Rough figures, taken from calculations and perturbed at random

[approximate HSE06] InGaZnO4, diffusing Na interstitials, q = +1, ordered crystalline: activation energy for migration (along [0 1 0]) = 0.63 eV
[approximate r2SCAN] ZnSe, interstitial N atoms in charge state 0, zinc-blende, unpaired electrons: 1: migration barrier (in all three dimensions) = 2.02 eV
[approximate r2SCAN] Si, Br interstitial [+1], diamond-cubic (remark: The program warned of excitonic_instability at the lowest form or on the highest hop, so an electronic state may not be the lowest; At the highest saddle the closed shell isn't the lowest electronic state; If the spin changes on the way, to 2 unpaired electrons, the barrier in r2SCAN in the smaller cell could be as low as 1.60 eV): migration barrier (in all three dimensions) = 1.69 eV
[approximate HSE06] HfO2, C interstitial, q = +4, polar orthorhombic: long-range migration barrier (along [0 0 1]) = 0.39 eV
[approximate r2SCAN] In2O3, interstitial Sb atom in charge state +5, bixbyite (remark: In r2SCAN a form with the displaced host atom further from the guest, or the host further rearranged, lies up to 1.4 eV below the lowest compact form): long-range migration barrier (in all three dimensions) = 2.52 eV
[approximate r2SCAN] CdTe [F-43m], Ge_i(+2), zinc-blende: kinetic barrier to long-range diffusion (in all three dimensions) = 1.25 eV